Within ML-r2SCAN+rVV10, ordered CsPbSb<sub>0.5</sub>P<sub>0.5</sub> (P3m1, No. 156) is found to have a DOS effective mass m<sub>d</sub>* of the conduction band of 0.66 m0.

Cs<sub>3</sub>Cu<sub>2</sub>F<sub>5</sub> (Pnma, No. 62) was studied in ML-r2SCAN+rVV10, where its DOS effective mass m<sub>d</sub>* of the conduction band equals 0.79 m0.